Output of a DFT surrogate (not calculations):

1. amorphous (B$_{2}$O$_{3}$)$_{0.504}$(GeO$_{2}$)$_{0.496}$: ML-r2SCAN+rVV10 (remark: a learned potential made the glass) modulus of elasticity 31.3 GPa
2. MgZn$_{10}$Pt$_{4}$Rh (No. 166): ML-r²SCAN B$_{0}$ 141 GPa
3. Ga$_{2}$AsP(001) contacted by Pt$_{5}$Ga$_{3}$: ML-r2SCAN with HSE06 band edges (remark: this method failed a lab check) electron barrier height 1.16 eV
4. amorphous La65Ta35 oxide: ML-r²SCAN (remark: a learned potential made the glass) formation energy -3.34 eV per atom
5. Li$_{8}$As$_{2}$Se (No. 71): ML-r2SCAN+rVV10 hole effective mass m$_{p}$* 0.60 m0
6. amorphous ZrO$_{2}$–HfO$_{2}$–SiO$_{2}$ (50 mol% ZrO$_{2}$, 27 mol% HfO$_{2}$, 23 mol% SiO$_{2}$): ML-r2SCAN+rVV10 (remark: a learned potential made the glass) formation energy -3.50 eV per atom
7. RbSb$_{2}$Br$_{7}$ (No. 2): ML-HSE06 estimated energy band gap 3.49 eV
8. Sr$_{3}$Cu$_{8}$Zn$_{3}$ (No. 71), neutral zinc vacancy defect, Zn-rich conditions: ML-r²SCAN energy of formation 1.00 eV